Rough figures, taken from calculations and perturbed at random

{"formula": "diamond-cubic Ge", "case": "In on Ge's site next to In on Ge's site", "xc": "approximate HSE06", "complex binding energy with E_F at the conduction band's bottom [eV]": -0.65}
{"formula": "hexagonal La2O3", "case": "N in place of one O atom paired with a H_i interstitial", "xc": "approximate HSE06", "remark": "N_O–H_i(+5) may not be converged; N_O(+4) may not be converged", "fixed-charge binding energy (q = +5) [eV]": -0.3}